These calculated values have been blurred a little, so none is exact

[approximate DFT-HSE06] hexagonal lanthanum oxide, (Zr_La–Ge_La) defect complex (remark: the host may rearrange around Ge_La–Zr_La(+3)): E_b for (Ge_La-Zr_La)³⁺ from Ge_La¹⁺ + Zr_La¹⁺ + h⁺ (energy cost of separating the pair) = 0.24 eV
[approximate DFT-HSE06] HfZrO4 [Pc], Ti on Hf's site next to Y on Zr's site, an ordered alloy: trap level E_t − E_v (2-/3-) = 4.82 eV
[approximate DFT-HSE06] diamond cubic Si [Fd-3m], Pt on Si's site next to interstitial Li: trap depth E_c − E_t (0/1-) = 0.1 eV
[approximate DFT-HSE06] monoclinic hafnium oxide [P2₁/c], (Zr_Hf–Zr_Hf) defect complex: E_b for (Zr_Hf-Zr_Hf)¹⁻ from Zr_Hf¹⁻ + Zr_Hf⁰ (energy cost of separating the pair) = 0.1 eV
[approximate DFT-HSE06] 4H-silicon carbide, (Oᵢ–Cl_C) defect complex: E_b for (Cl_C-Oᵢ)¹⁻ from Cl_C¹⁺ + Oᵢ²⁻ (energy cost of separating the pair) = 2.13 eV
[approximate DFT-HSE06] gallium arsenide, (O_As–B_Ga) defect complex (remark: B_Ga–O_As(-3) has rearranged away from the named sites; the host may rearrange around O_As(-1)): E_b for E_F at the CBM (energy cost of separating the pair) = 0.55 eV
[approximate DFT-HSE06] wurtzite GaN [P63mc], Fe on Ga's site next to a vacancy of Ga: E_b for (Fe_Ga-V_Ga)¹⁻ from Fe_Ga⁰ + V_Ga¹⁻ (energy cost of separating the pair) = -0.16 eV
[approximate DFT-HSE06] monoclinic zirconia [P2₁/c], (Sc_Zr–Mg_Zr) defect complex: trap level E_t − E_v (1-/3-) = 1.61 eV
[approximate DFT-HSE06] sapphire (alumina), (V_Al–C_Al) defect complex (remark: C_Al–v_Al(-5) may not be converged; the host may rearrange around C_Al–v_Al(-7); C_Al–v_Al(-7) may not be converged): trap depth E_c − E_t (5-/7-) = 1.45 eV
[approximate DFT-r2SCAN] bulk 2H-tungsten disulfide [P6₃/mmc], diffusion of interstitial titanium, q = +2, unpaired electrons: 2 (remark: r2SCAN's barrier changed by -0.15 eV from the smaller supercell to the larger, so it may not be converged in the cell's size): migration barrier within the (0 0 1) plane = 0.94 eV
[approximate DFT-HSE06] hexagonal boron nitride, (V_B–Mg_B) defect complex (remark: Mg_B–v_B(-2) may not be converged; Mg_B–v_B(-3) may not be converged; Mg_B–v_B can rearrange into a lower defect): trap level E_t − E_v (2-/3-) = 5.38 eV
[approximate DFT-HSE06] aluminum nitride, (V_N–Zn_Al) defect complex: E_b for neutral defects (energy cost of separating the pair) = 5.29 eV
[approximate DFT-HSE06] beta-Ga2O3 [C2/m], Mg on Ga's site next to N on O's site: trap level E_t − E_v (0/1-) = 2.14 eV